Output of a DFT surrogate for materials that may not exist (not first-principles results).

According to ML-HSE06 + SOC, InAs/In0.125Al0.875P0.75Sb0.25 on AlP(001) (remark: this method failed a lab check) has a conduction band step from InAs to In0.125Al0.875P0.75Sb0.25 of 0.44 eV.
According to ML-HSE06 + SOC, GaAs/Cd0.375Mg0.625S on Si0.25Ge0.75(001) (remark: this method failed a lab check) has a conduction band step from GaAs to Cd0.375Mg0.625S of 0.00 eV.
At the ML-HSE06 + SOC level, the Ga0.875In0.125As/AlP0.75As0.25 heterojunction (substrate: GaP0.3125Sb0.6875(001)) (remark: this method failed a lab check) shows a conduction band step from In0.125Ga0.875As to AlAs0.25P0.75 of 0.21 eV.
According to ML-HSE06 + SOC, the Mg0.875Cd0.125Se/In0.4375Al0.4375Ga0.125As heterojunction (substrate: InP(110)) (remark: this method failed a lab check) has a conduction band step from Cd0.125Mg0.875Se to In0.4375Al0.4375Ga0.125As of -0.39 eV.
At the ML-HSE06 + SOC level, the Ga0.625In0.375Sb/Ga0.125Al0.875Sb heterojunction (substrate: GaSb(001)) (remark: this method failed a lab check) shows a conduction band step from In0.375Ga0.625Sb to Al0.875Ga0.125Sb of 0.57 eV.
According to ML-HSE06 + SOC, the In0.75Ga0.25As0.75Sb0.25/Cd0.75Zn0.25Se heterojunction (substrate: GaSb(110)) (remark: this method failed a lab check) has a conduction band step from In0.75Ga0.25As0.75Sb0.25 to Zn0.25Cd0.75Se of 0.23 eV.
According to ML-HSE06 + SOC, GaSb/In0.5625Al0.4375As0.5Sb0.5 on Al0.1875Ga0.8125As(001) (remark: this method failed a lab check) has a conduction band step from GaSb to In0.5625Al0.4375As0.5Sb0.5 of -0.17 eV.
At the ML-HSE06 + SOC level, the Al0.9375In0.0625N/In0.25Al0.3125Ga0.4375N heterojunction (substrate: Al0.8125Ga0.1875N(0001)) (remark: this method failed a lab check) shows a conduction band step from In0.0625Al0.9375N to In0.25Al0.3125Ga0.4375N of -1.34 eV.
According to ML-HSE06 + SOC, the In0.375Al0.625As0.375Sb0.625/Zn0.5625Cd0.4375S0.9375Te0.0625 heterojunction (substrate: InAs(001)) (remark: this method failed a lab check) has a conduction band step from In0.375Al0.625As0.375Sb0.625 to Zn0.5625Cd0.4375S0.9375Te0.0625 of -0.69 eV.
According to ML-HSE06 + SOC, the Ga0.375In0.625As/CdS heterojunction (substrate: In0.25Al0.75As(110)) (remark: this method failed a lab check) has a conduction band step from In0.625Ga0.375As to CdS of -0.01 eV.
At the ML-HSE06 + SOC level, Al0.1875Ga0.8125N/In0.25Al0.75N on In0.125Al0.875N(10−10) (remark: this method failed a lab check) shows a conduction band step from Al0.1875Ga0.8125N to In0.25Al0.75N of -0.21 eV.
According to ML-HSE06 + SOC, the Ga0.875In0.125Sb/AlAs heterojunction (substrate: GaSb(001)) (remark: this method failed a lab check) has a conduction band step from In0.125Ga0.875Sb to AlAs of -0.09 eV.
According to ML-HSE06 + SOC, the Ga0.25Al0.75Sb/In0.375Al0.5Ga0.125As0.5Sb0.5 heterojunction (substrate: InP(001)) (remark: this method failed a lab check) has a conduction band step from Al0.75Ga0.25Sb to In0.375Al0.5Ga0.125As0.5Sb0.5 of -0.11 eV.
At the ML-HSE06 + SOC level, the Ga0.1875In0.8125As/In0.5625Al0.4375As0.4375Sb0.5625 heterojunction (substrate: InP(001)) (remark: this method failed a lab check) shows a conduction band step from In0.8125Ga0.1875As to In0.5625Al0.4375As0.4375Sb0.5625 of 0.88 eV.
At the ML-HSE06 + SOC level, the Ga0.875In0.125As/Al0.625In0.375P heterojunction (substrate: InP(001)) (remark: this method failed a lab check) shows a conduction band step from In0.125Ga0.875As to In0.375Al0.625P of 0.43 eV.
At the ML-HSE06 + SOC level, the CdSe/GaSb0.75P0.25 heterojunction (substrate: GaSb(001)) (remark: this method failed a lab check) shows a conduction band step from CdSe to GaP0.25Sb0.75 of 0.44 eV.